Formula; Theory; Remark; Predicted E_Tauc [eV]
amorphous Si0.6B0.4OxNy (N/(N+O) = 0.49); ML-r²SCAN with HSE06's shift; "a learned potential made the glass; this method failed a lab check"; 5.04
amorphous Si0.98B0.02OxNy (N/(N+O) = 0.05); ML-r²SCAN with HSE06's shift; "a learned potential made the glass; this method failed a lab check"; 7.20
amorphous Al49Hf41Zr10 oxide; ML-r²SCAN with HSE06's shift; "a learned potential made the glass; this method failed a lab check"; 5.58
amorphous Ti0.58Al0.42O1.79; ML-r²SCAN with HSE06's shift; "a learned potential made the glass; this method failed a lab check"; 4.14
amorphous Ti0.43Bi0.4Ta0.17O1.885; ML-r²SCAN with HSE06's shift; "a learned potential made the glass; this method failed a lab check"; 3.76
amorphous Sb6Se9Te59Zr26; ML-r²SCAN with HSE06's shift; "a learned potential made the glass; this method failed a lab check"; 1.07
amorphous Ge14S50Sb36; ML-r²SCAN with HSE06's shift; "a learned potential made the glass; this method failed a lab check"; 1.05
amorphous Ge27Te21As52; ML-r²SCAN with HSE06's shift; "a learned potential made the glass; this method failed a lab check"; 0.59
amorphous S48Te28Zr24; ML-r²SCAN with HSE06's shift; "a learned potential made the glass; this method failed a lab check"; 1.29
amorphous Sn0.69Al0.27Ta0.04O1.885; ML-r²SCAN with HSE06's shift; "a learned potential made the glass; this method failed a lab check"; 2.83
amorphous Ta0.9Bi0.1O2.4; ML-r²SCAN with HSE06's shift; "a learned potential made the glass; this method failed a lab check"; 4.53
amorphous Ag36In31Se9Ta24; ML-r²SCAN with HSE06's shift; "a learned potential made the glass; this method failed a lab check"; 1.65